At the ML-r²SCAN, quasi-harmonic to first order level, Ge4O18Pd2Ti3 [Fdd2] shows a r2SCAN-calculated average linear thermal expansivity at T = 300 K of 5 ppm/°C. According to ML-r²SCAN, quasi-harmonic to first order, lithium fluoride (LiF) has a r2SCAN-calculated average linear thermal expansivity at T = 300 K of 27 ppm/°C. According to ML-r²SCAN, quasi-harmonic to first order, PdCu4Al2 intermetallic [I4/mmm] has a r2SCAN-calculated average linear thermal expansivity at T = 300 K of 15 ppm/°C. At the ML-r2SCAN meta-GGA level, C6Hf3N2Ti3V2 [I4132] shows a mean linear CTE at 300 K of 6 ppm/°C. At the ML-r2SCAN meta-GGA level, BiPdSn3 [I4mm] shows a mean linear CTE at 300 K of 15 ppm/°C. According to ML-r²SCAN, quasi-harmonic to first order, B4BiLaO12Y2 [Cmm2] has a r2SCAN-calculated average linear thermal expansivity at T = 300 K of 6 ppm/°C. According to ML-r2SCAN meta-GGA, BIn7N8 [Cm] has a mean linear CTE at 300 K of 5 ppm/°C. According to ML-r²SCAN, quasi-harmonic to first order, hafnium thorium silicide (HfThSi2) [I4/mmm] has a r2SCAN-calculated average linear thermal expansivity at T = 300 K of 8 ppm/°C. At the ML-r2SCAN meta-GGA level, Mo2Ga2C [P63/mmc] shows a mean linear CTE at 300 K of 8 ppm/°C. According to ML-r²SCAN, quasi-harmonic to first order, Ag2GeSiY2 [P-6m2] has a r2SCAN-calculated average linear thermal expansivity at T = 300 K of 13 ppm/°C. At the ML-r²SCAN, quasi-harmonic to first order level, LaMgGa [P-62m] shows a r2SCAN-calculated average linear thermal expansivity at T = 300 K of 14 ppm/°C. According to ML-r²SCAN, quasi-harmonic to first order, Nb5Pd4V4 [I4/m] has a r2SCAN-calculated average linear thermal expansivity at T = 300 K of 9 ppm/°C. At the ML-r2SCAN meta-GGA level, Mg3O8P2 [P21/c] shows a mean linear CTE at 300 K of 8 ppm/°C. At the ML-r²SCAN, quasi-harmonic to first order level, BBeGdO4 [R3m] shows a r2SCAN-calculated average linear thermal expansivity at T = 300 K of 6 ppm/°C. At the ML-r2SCAN meta-GGA level, LaCoTeO6 [P-31c] shows a mean linear CTE at 300 K of 4 ppm/°C. According to ML-r2SCAN meta-GGA, zirconium carbide (ZrC) [Fm-3m] has a mean linear CTE at 300 K of 6 ppm/°C. At the ML-r²SCAN, quasi-harmonic to first order level, ScHf2PtN [I4/mcm] shows a r2SCAN-calculated average linear thermal expansivity at T = 300 K of 7 ppm/°C. At the ML-r2SCAN meta-GGA level, Mg7AgAu16 intermetallic [C2/m] shows a mean linear CTE at 300 K of 17 ppm/°C. At the ML-r2SCAN meta-GGA level, wurtzite-stannite Ag2S4SiZn shows a mean linear CTE at 300 K of 9 ppm/°C. According to ML-r²SCAN, quasi-harmonic to first order, beryllium molybdenum oxide (BeMo4O9) [P2/c] has a r2SCAN-calculated average linear thermal expansivity at T = 300 K of 5 ppm/°C. According to ML-r²SCAN, quasi-harmonic to first order, TaW3 [Immm] has a r2SCAN-calculated average linear thermal expansivity at T = 300 K of 5 ppm/°C. At the ML-r²SCAN+rVV10, quasi-harmonic to first order level, Ga2S3 [I41md] shows a r2SCAN-calculated average linear thermal expansivity at T = 300 K of 9 ppm/°C. At the ML-r²SCAN, quasi-harmonic to first order level, AlSiTe3 [P-1] shows a r2SCAN-calculated average linear thermal expansivity at T = 300 K of 13 ppm/°C. According to ML-r²SCAN, quasi-harmonic to first order, La2Pd5GaO2 [I4/mmm] has a r2SCAN-calculated average linear thermal expansivity at T = 300 K of 12 ppm/°C.